Estimates for ideal, clean interfaces

Compound & Theory & Remark & Interface separation energy [J m⁻²] \\
\hline
face-centered cubic Ag(110) deposited on cubic ScF$_{3}$(110) & ML-estimated r2SCAN+rVV10 & this method failed a lab check: work of separation & 0.34 \\
orthorhombic BaPd(010) deposited on cubic Ge(100) & ML-estimated r2SCAN+rVV10 & this method failed a lab check: work of separation & 1.6 \\
Cmcm YGe(001) on Fm-3m Pb(111) & ML-estimated r2SCAN+rVV10 & - & 1.19 \\
Pnma Co2Si(001) on C2/c CaGa4O7(20-1) & ML-estimated r2SCAN+rVV10 & this method failed a lab check: work of separation & 1.6 \\
cubic HfRu(100) deposited on X$_{1}$-La$_{2}$SiO$_{5}$(100) & ML-estimated r2SCAN+rVV10 & this method failed a lab check: work of separation & 1.91 \\
tetragonal MnPd(110) deposited on orthorhombic TiGe$_{2}$(010) & ML-estimated r2SCAN+rVV10 & - & 2.63 \\
P-62m TaN(10-10) on Pnma Ru2Si(001) & ML-estimated r2SCAN+rVV10 & - & 4.22 \\
cubic LuMg(100) deposited on cubic LiCl(100) & ML-estimated r2SCAN+rVV10 & this method failed a lab check: work of separation & 0.87 \\